Rough figures, taken from calculations and perturbed at random.

For a system consisting of ScSi on Si(111), with segregated Hf (remark: this method failed its lab check), the approximate r2SCAN with HSE06 band edges barrier height ΦBp is 0.77 eV.
System: I4/mmm PbF4(001) on Pnma BaBr2(100); functional: approximate r2SCAN+rVV10 with HSE06 band edges; Ev(PbF₄) - Ev(BaBr₂): about -3.1 eV.
In the case of Mo₃Au deposited on a-ZrO₂ (remark: a learned potential made the glass), the work of separation with slabs frozen at the interface geometry from approximate r2SCAN is about 1.9 J m-2.
Estimated migration energy barrier along the [0 1 0] direction for K migration by the interstitial mechanism in ZrO2 (P21/c, monoclinic, charge +1) (approximate HSE06): about 1.7 eV.
Evaluating the barrier height ΦBp for N-terminated diamond (100) with a Zr₃Ga₂ overlayer (remark: this method failed its lab check) with approximate r2SCAN with HSE06 band edges gives about 1.62 eV.
Density functional theory with approximate r2SCAN+rVV10 with HSE06 band edges puts the Ec(Bi₁₂GeO₂₀) - Ec(Dy₂O₃) for a film of cubic Bi₁₂GeO₂₀ (110) on cubic Dy₂O₃ (110) (remark: 4f levels left out) at -1.24 eV.
